Estimates from a network trained on simulations for possibly hypothetical materials (not simulated directly):

Compound & Symmetry & System & Functional & net moment change [μ_B] \\
\hline
Sc₁₂Co₆Cu & #204 & neutral vacancy on the Cu sublattice, at the Cu-rich extreme & ML-DFT (r2SCAN) & 0.01 \\
Al₁₁P₃Os₄ & #58 & neutral vacancy on the Al sublattice, at the Al-rich extreme & ML-DFT (r2SCAN) & 0.00 \\
HAlO₂ & #33 & neutral vacancy on the O sublattice, at the O-rich extreme & ML-DFT (r2SCAN) & 0.00 \\
LaTiB4 & Pbam & neutral La vacancy, La-rich & ML-DFT (r2SCAN) & -0.01 \\
Ru₂In₃ & #139 & neutral vacancy on the In sublattice, at the In-rich extreme & ML-DFT (r2SCAN) & -0.01 \\
Ca₅Cu₅Se₂S₃F₅ & #5 & neutral vacancy on the S sublattice, at the S-rich extreme & ML-DFT (r2SCAN) & 0.00 \\
Zn₅ScTi₄O₁₅ & #8 & neutral vacancy on the Zn sublattice, at the Zn-rich extreme & ML-DFT (r2SCAN) & -0.31 \\
Ra₃Ga & #176 & neutral vacancy on the Ra sublattice, at the Ra-rich extreme & ML-DFT (r2SCAN) & 0.01 \\